Machine-learning estimates, not calculations

α-Pt₂Si(112) grown on β-K₂SO₄(100) | estimated r2SCAN+rVV10 (remark: this method failed a lab check: work of separation) | work per unit area to separate the interface into two free surfaces 0.3 J/m^2
Ti(0001) on GaN(11−20) (wurtzite structure) | estimated r2SCAN+rVV10 (remark: this method failed its lab check) | reversible work per unit area to separate the interface into two free surfaces 3.6 J/m^2